Machine-learning estimates, not calculations

Formula, Method, Remark, Work of separation [J/m²]
I4/mmm In(110) on P42/mnm V8N(100), ML-r²SCAN+rVV10, -, 2.95
orthorhombic P(010) on monoclinic Sc2Si2O7(010), ML-r²SCAN+rVV10, -, 0.45
cubic Mo3Ge(110) on orthorhombic Mo2C(010), ML-r²SCAN+rVV10, -, 5.35
orthorhombic CaAg(001) on tetragonal Ta2B(001), ML-r²SCAN+rVV10, -, 2.32
Pm-3n Mo3Si(110) on R-3m PdCoO2(01-12), ML-r²SCAN+rVV10, -, 3.22
cubic Ir(110) on rhombohedral BiAlO3(11-20), ML-r²SCAN+rVV10, this method failed a lab check: work of separation, 2.28
tetragonal Cr5B3(001) on body-centered tetragonal In(110), ML-r²SCAN+rVV10, -, 3.16
cubic ScPt(110) on orthorhombic BaAg2(112), ML-r²SCAN+rVV10, -, 1.57
Fm-3m HfN(100) on P63/mmc Er(0001), ML-r²SCAN+rVV10, -, 2.47
P42/mnm RuO2(100) on Pm-3m KMgF3(110), ML-r²SCAN+rVV10, this method failed a lab check: work of separation, 1.37
hexagonal LaGa2(10-12) on B2 VTc(100), ML-r²SCAN+rVV10, -, 3.57
hexagonal NiSb(10-11) on AlB2-type ThNi2(10-10), ML-r²SCAN+rVV10, -, 3.11
Pm-3m PrHg(110) on P6222 NbSi2(0001), ML-r²SCAN+rVV10, -, 2.38
cubic LaSn3(110) on orthorhombic PtGe2(110), ML-r²SCAN+rVV10, -, 1.42
P63/mmc Mo2GaC(10-12) on P63/mmc Er(0001), ML-r²SCAN+rVV10, -, 3.71
tetragonal NbP(001) on monoclinic Nb2Se3(10-1), ML-r²SCAN+rVV10, -, 2.5